Estimates, from a fitted model

For each compound: ML-estimated thermal conductivity [W/(m K)]; ML-estimated formation enthalpy [eV/atom]; ML-estimated highest zone-centre phonon frequency [cm⁻¹]; ML-estimated shear modulus [GPa]
BiKOS = 1.10 -1.17 530 18.8
GaBiI₆ (gallium bismuth iodide) = 0.426 -0.49 210 6.8
intermetallic KPdPb = 17.3 -0.32 180 11.8
Tm₄Ti₃O₁₂ (thulium titanium oxide) = 2.09 -3.67 770 94
B₂Br₃KS₂ = 1.29 -0.86 1000 5.4
intermetallic La₂CoBi = 1.33 -0.61 180 20.1
Sc₀.₃In₀.₇N (scandium indium nitride) = 13.3 -0.66 640 65
Cd₀.₉Be₀.₁Se (cadmium beryllium selenide) [F4̄3m, #216] = 2.71 -0.71 390 17.3
AlBr = 2.38 -0.88 300 12.2
intermetallic In₆CuAl₂ = 58 -0.05 220 18.2
intermetallic MnFe₂Pt = 31.3 -0.21 260 72
CsSnS₃ (cesium tin sulfide) = 0.93 -0.88 390 8.5
Br₆S = 0.89 -0.09 480 4.63
Sm₂Zr₁.₂Ti₀.₈O₇ (samarium zirconium titanium oxide) = 1.49 -3.73 780 89
Ba₃Al₂P₄ (barium aluminum phosphide) = 1.52 -1.16 420 27.5
BrRe₃Te₄ = 1.30 -0.26 260 15.8